# A fitted model's guesses for possibly hypothetical materials (not first-principles results)

At the ML-r2SCAN and HSE06 level, RbO3 (P21/c) shows an ε_inf of 2.3.